Estimates for ideal, clean interfaces

Q: What does ML-predicted r²SCAN+rVV10 give for Mo3Si (111) on top of Ru (10-10)?
A: The work of separation is 5.14 J/m².

Q: What does ML-predicted r²SCAN+rVV10 give for SmSI (0001) on top of tetragonal PbTiO3 (210)?
A: The work of separation is 0.3 J/m².

Task: estimate the ML-predicted r²SCAN+rVV10 result for GdInO3 (10-10) on top of HfSiO4 (100).
Answer: work of separation 1.82 J/m²

Task: estimate the ML-predicted r²SCAN+rVV10 result for Co2B (110) on top of NbRu (110).
Answer: work of separation 5.62 J/m²

Task: estimate the ML-predicted r²SCAN+rVV10 result for Nb3Ge (100) on top of Ni3C (11-23).
Answer: work of separation 4.33 J/m²

Q: What does ML-predicted r²SCAN+rVV10 give for Ag2O3 (010) on top of MnPS3 (001)?
A: The work of separation is 0.75 J/m².

Q: What does ML-predicted r²SCAN+rVV10 give for SrS2 (112) on top of Sr2TiO4 (001)?
A: The work of separation is 0.6 J/m².

Q: What does ML-predicted r²SCAN+rVV10 give for TbHg (111) on top of YRh2 (111)?
A: The work of separation is 3.89 J/m².

Task: estimate the ML-predicted r²SCAN+rVV10 result for KMgF3 (100) on top of CaP (10-10).
Answer: work of separation 0.87 J/m²

Q: What does ML-predicted r²SCAN+rVV10 give for Cs2S (001) on top of Cs2HgO2 (001)?
A: The work of separation is 0.3 J/m².

Task: estimate the ML-predicted r²SCAN+rVV10 result for ThNi2 (10-11) on top of TlErS2 (0001) (remark: this method failed a lab check: work of separation).
Answer: work of separation 1.21 J/m²

Task: estimate the ML-predicted r²SCAN+rVV10 result for PdHg (110) on top of W2C (111).
Answer: work of separation 2.84 J/m²

Q: What does ML-predicted r²SCAN+rVV10 give for P6222 NbGe2(0001) on Pm-3m Ti3AlC(100)?
A: The work of separation is 3.68 J/m².

Q: What does ML-predicted r²SCAN+rVV10 give for Pm-3m SrMg(110) on P4/mbm Hf3Ge2(110)?
A: The work of separation is 2.38 J/m².

Q: What does ML-predicted r²SCAN+rVV10 give for Pmmn Cu3Al(021) on Fm-3m AgBr(111) (remark: this method failed a lab check: work of separation)?
A: The work of separation is 1.16 J/m².

Task: estimate the ML-predicted r²SCAN+rVV10 result for Fe (111) on top of Ba2BiSbO6 (10-14) (remark: this method failed a lab check: work of separation).
Answer: work of separation 1.79 J/m²